Values estimated by a neural network for materials that may not exist (not simulated directly).

Q: What does ML-r²SCAN+rVV10 give for monoclinic Tc-Al compound TcAl₄ [Cm, No. 8]?
A: The predicted band gap is 0.00 eV.

Q: What does ML-r²SCAN+U give for RaMg4O5 [C2/m]?
A: The predicted band gap is 3.41 eV.

Q: What does ML-r²SCAN+U give for Ca2YNi2AlO7 [Ima2]?
A: The predicted band gap is 2.18 eV.

Task: estimate the ML-r²SCAN+rVV10 result for tetragonal CaGe₃Sb₄As₁₂Se₂₈ [P4mm, No. 99].
Answer: predicted band gap 0.71 eV